Estimated by a model fitted to DFT

cubic TbHg(100)/cubic LiH(100) stack; estimated r²SCAN+rVV10 (remark: this method failed a lab check: work of separation); work of separation 0.86 J/m²
I41md TaAs(103) on Im-3m V(100); estimated r²SCAN+rVV10; work of separation 3.62 J/m²
Fm-3m PtIn2(111) on Fd-3m Si(110); estimated r²SCAN+rVV10 (remark: this method failed a lab check: work of separation); work of separation 1.75 J/m²
W(110)/TiB(210) interface; estimated r²SCAN+rVV10 (remark: this method has passed no lab check, and failed one on pairs that react); work of separation 5.01 J/m²
hexagonal BN(0001)/rhombohedral BaTiF6(11-20) stack; estimated r²SCAN+rVV10; work of separation 0.31 J/m²
P-421c Pd4Se(001) on P4/mmm MnIr(112); estimated r²SCAN+rVV10; work of separation 3.98 J/m²
I4/mmm WSi2(001) on Pnma IrSi(101); estimated r²SCAN+rVV10; work of separation 3.44 J/m²
cubic TbAs(100)/trigonal CaMg2N2(0001) stack; estimated r²SCAN+rVV10 (remark: this method failed a lab check: work of separation); work of separation 0.86 J/m²
hexagonal Ta2GaC(0001)/cubic TiRe(100) stack; estimated r²SCAN+rVV10; work of separation 5.86 J/m²
cubic TaN(100)/hexagonal InN(10-10) stack; estimated r²SCAN+rVV10 (remark: this method failed a lab check: work of separation); work of separation 2.3 J/m²
hexagonal LiPd(0001)/trigonal AlPO4(0001) stack; estimated r²SCAN+rVV10 (remark: this method failed a lab check: work of separation); work of separation 2.19 J/m²
cubic Co2FeAl(100)/cubic Ge(100) stack; estimated r²SCAN+rVV10 (remark: this method failed a lab check: work of separation); work of separation 3.89 J/m²
R-3c Cr2O3(0001) on R-3c GaF3(0001); estimated r²SCAN+rVV10; work of separation 1.26 J/m²
Fm-3m TbAs(100) on Pnma Ru4Si3(001); estimated r²SCAN+rVV10; work of separation 2.13 J/m²
cubic C(111)/orthorhombic Ag2SO4(001) stack; estimated r²SCAN+rVV10; work of separation 1.54 J/m²
monoclinic NbSe3(001)/cubic Ta3Al2C(110) stack; estimated r²SCAN+rVV10; work of separation 2.29 J/m²
cubic TmTl(110)/cubic K2Se(110) stack; estimated r²SCAN+rVV10 (remark: this method failed a lab check: work of separation); work of separation 0.9 J/m²
hexagonal Lu(0001)/hexagonal MoP(10-10) stack; estimated r²SCAN+rVV10; work of separation 4.21 J/m²
P-3m1 TiSe2(0001) on Pnma Co2Si(001); estimated r²SCAN+rVV10; work of separation 1.25 J/m²
monoclinic In2Si2O7(010)/tetragonal ScVO4(101) stack; estimated r²SCAN+rVV10; work of separation 1.35 J/m²
F-43m ZrCoBi(110) on I4/mmm Ca4P2O(001); estimated r²SCAN+rVV10; work of separation 1.14 J/m²
hexagonal YCu5(0001)/trigonal Sb2Te(0001) stack; estimated r²SCAN+rVV10; work of separation 1.45 J/m²
orthorhombic NiSi(001)/cubic Nb(100) stack; estimated r²SCAN+rVV10; work of separation 4.44 J/m²
tetragonal MoO2(101)/hexagonal TaSi2(0001) stack; estimated r²SCAN+rVV10; work of separation 2.76 J/m²
orthorhombic Zr3AlN(021)/hexagonal NbN(10-11) stack; estimated r²SCAN+rVV10; work of separation 3.7 J/m²
Ir(001)/OsO2(110) interface; estimated r²SCAN+rVV10 (remark: this method has passed no lab check, and failed one on pairs that react); work of separation 2.74 J/m²
cubic GeTe(110)/cubic AlSb(100) stack; estimated r²SCAN+rVV10; work of separation 0.73 J/m²
cubic Ir(110)/tetragonal MoO2(100) stack; estimated r²SCAN+rVV10; work of separation 2.74 J/m²
orthorhombic Ni3B(010)/trigonal HfSe2(0001) stack; estimated r²SCAN+rVV10 (remark: this method failed a lab check: work of separation); work of separation 1.53 J/m²
cubic Li3NbO4(110)/cubic K2S(110) stack; estimated r²SCAN+rVV10; work of separation 0.63 J/m²
Pbcn FeAl3Si2(001) on F-43m InP(110); estimated r²SCAN+rVV10 (remark: this method failed a lab check: work of separation); work of separation 1.83 J/m²
monoclinic Ta2Te3(20-1)/rhombohedral CdCN2(01-12) stack; estimated r²SCAN+rVV10 (remark: this method failed a lab check: work of separation); work of separation 0.37 J/m²